Output of a DFT surrogate for materials that may not exist (not calculations):

We ran ML-r2SCAN+rVV10 with HSE06 band edges on Fm-3m LuN(100) on I4/mmm Ba2ZnN2(101), fit 3 and found that its VBO (LuN − Ba₂ZnN₂) is 0.4 eV.

We ran ML-r2SCAN+rVV10 with HSE06 band edges on a film of Ba₂ZrO₄(001) [I4/mmm] on BiCuS₂(100) [Pnma] and found that its VBO (Ba₂ZrO₄ − BiCuS₂) is -1.5 eV.

We ran ML-r2SCAN+rVV10 with HSE06 band edges on a film of Ba₃TiS₅(001) [I4/mcm] on YF₃(010) [Pnma] and found that its VBO (Ba₃TiS₅ − YF₃) is 6.0 eV.

When a film of YCuS₂(101) [Pnma] on Si₃N₄(0001) [P6₃/m] is calculated with ML-r2SCAN+rVV10 with HSE06 band edges, the VBO (YCuS₂ − Si₃N₄) is 0.2 eV.

When Cmcm MgTi2O5(110) on Fm-3m KF(100) is calculated with ML-r2SCAN+rVV10 with HSE06 band edges, the VBO (MgTi₂O₅ − KF) is 2.2 eV.

When a film of BaTe₃(101) [P-42₁m] on MgCN₂(01-12) [R-3m] is calculated with ML-r2SCAN+rVV10 with HSE06 band edges, the VBO (BaTe₃ − MgCN₂) is 1.1 eV.

We ran ML-r2SCAN+rVV10 with HSE06 band edges on a film of Ar(111) [Fm-3m] on CdGeAs₂(110) [I-42d] and found that its VBO (Ar − CdGeAs₂) is -5.9 eV.

When a film of LiF(100) [Fm-3m] on SrTiO₃(100) [Pm-3m], coincidence cell 3 is calculated with ML-r2SCAN+rVV10 with HSE06 band edges, the VBO (LiF − SrTiO₃) is -2.9 eV.

We ran ML-r2SCAN+rVV10 with HSE06 band edges on a film of LaFeO₃(100) [Pnma] on Sr₄P₂O(001) [I4/mmm] and found that its VBO (LaFeO₃ − Sr₄P₂O) is -2.2 eV.

We ran ML-r2SCAN+rVV10 with HSE06 band edges on a film of KBr(100) [Fm-3m] on FeSe₂(101) [Pnnm] and found that its VBO (KBr − FeSe₂) is -1.9 eV.

We ran ML-r2SCAN+rVV10 with HSE06 band edges on P21/c BaO2H2(10-1) on Fd-3m Gd2Ti2O7(100) (remark: 4f levels left out) and found that its VBO (BaO₂H₂ − Gd₂Ti₂O₇) is -0.1 eV.

When a film of In₄Sn₃O₁₂(001) [P-1] on SrZnF₄(001) [I4₁/a] is calculated with ML-r2SCAN+rVV10 with HSE06 band edges, the VBO (In₄Sn₃O₁₂ − SrZnF₄) is 1.9 eV.